Estimates, from a fitted model

# ML-estimated formation energy [eV/atom]; ML-estimated room-temperature thermal conductivity [W/(cm K)]
Cd<sub>3</sub>Te<sub>2</sub>Cl<sub>2</sub> (I2<sub>1</sub>3, no. 199) -0.82 0.0056
FeRh<sub>2</sub>Ge -0.41 0.281
CdZn<sub>2</sub> -0.01 0.95
BaBr<sub>20</sub>Cs<sub>6</sub>Y<sub>4</sub> -2.24 0.00445
Mn<sub>3</sub>La<sub>7</sub> -0.03 0.0105
InSr -0.50 0.174
Sr<sub>2</sub>AsHO<sub>5</sub> -2.43 0.0204
Nd<sub>0.68</sub>Gd<sub>0.32</sub>AlO<sub>3</sub> -3.71 0.0441